Estimates, from a fitted model

# ML-estimated thermal conductivity [W/(m K)]; ML-estimated formation enthalpy [eV/atom]; ML-estimated Debye temperature [K]
Ag4Bi0.4Ti0.6O4 | 0.65 -0.91 207
LiInPdSe4 | 1.64 -0.64 195
Zr0.53Ti0.47S2.92 | 3.44 -1.46 317
La3GaCuTe7 | 0.77 -1.28 195
HfFeNb | 10.1 -0.20 292
YNiSe | 8.3 -1.19 278
Zn0.5Be0.5Se | 8.8 -0.90 342
Ni2MoTeN7 [P2_1/c] | 8.0 0.24 349